Surrogate-model predictions

According to ML-HSE06, Na on Al's site next to interstitial Ni in wurtzite AlN (remark: shallow levels aren't counted) has a transition level above valence band (0/-1) of 2.42 eV.
According to ML-predicted HSE06, a C atom occupying a Zr site next to P substituting for O in HfZrO4 (Pc) (an ordered alloy) has an energy released by the reaction C_Zr(-2) + P_O(-1) → C_Zr–P_O(-3) of 1.56 eV.
At the ML-predicted HSE06 level, Mg substituting for Ce in the first coordination shell of an interstitial K atom in fluorite CeO2 shows a binding energy (positive if they attract) (Mg_Ce(-2) + K_i(+1) → Mg_Ce–K_i(-1)) of 1 eV.
According to ML-estimated HSE06, Zn on W's site next to a vacancy of Se in 2H-WSe2 (P63/mmc) (remark: shallow levels aren't counted) has a position of the 0/-1 level above the VBM of 0.58 eV.
According to surrogate HSE06, substitutional iron on the hafnium sublattice next to niobium at a hafnium site in monoclinic HfO2 (remark: shallow levels aren't counted) has a thermodynamic +2/+1 level above the valence band of 0.5 eV.
At the ML-estimated r2SCAN level, interstitial O in TiSi2 (C54) shows a migration barrier of 1.15 eV.
According to estimated HSE06, Sn on Si's site next to a vacancy of N in sinoite (Si2N2O) has a binding energy (positive if they attract) (Sn_Si(-2) + v_N(-1) → Sn_Si–v_N(-3)) of 0.85 eV.
According to ML-estimated HSE06, an extra, interstitial Cl atom next to a K interstitial in bixbyite In2O3 has a binding energy (positive if they attract) (Fermi level at the host's own trapped hole's level) of -0.13 eV.
According to surrogate HSE06, a complex of arsenic on the oxygen site and a tin atom occupying a germanium site in α-quartz GeO2 has a binding energy, neutral complex from neutral partners of 0.34 eV.
At the ML-predicted HSE06 level, interstitial H next to interstitial Na in zinc-blende BAs (remark: shallow levels aren't counted) shows a transition level above valence band (+2/+1) of 0.06 eV.
According to ML-HSE06, the first-neighbour pair formed by the Cd_Ga substitutional defect and Mo at a site normally held by Ga in CuAu-I ordered InGaAs2 (P-4m2) (an ordered alloy) has a complex binding energy, Cd_Ga(-1) + Mo_Ga(+1) → Cd_Ga–Mo_Ga(0) of 0.27 eV.
At the ML-estimated HSE06 level, interstitial Na next to interstitial O in quartz (SiO2) (P3221) shows a binding energy for Na_i(+1) + O_i(-2) → Na_i–O_i(-1) of 2.9 eV.